Estimates, from a fitted model

# ML-estimated fundamental gap [eV]
AlZn3As3 (P63/mmc): 1.22
Cs2AgBi0.6Sb0.4Br6: 2.15
V2S5: 0.79
AgAlGe3Se8: 2.16
K0.05Li0.95CdP: 1.32
Sr0.22Pb0.78S: 1.22
SnTe2O6: 4.10
Cs2AgBi0.54Sb0.46Br6: 2.15
Mo0.08W0.92O3: 2.73
Mn4Sb2O9: 2.71
HgNd2Rb2S5: 2.91
In3Si6N10.2As0.8: 3.32
FeCr0.6I1.4O4: 1.85
NbNaSrSe4: 2.03
CsP2S8: 2.71
YSbO3 (P63cm, no. 185): 3.29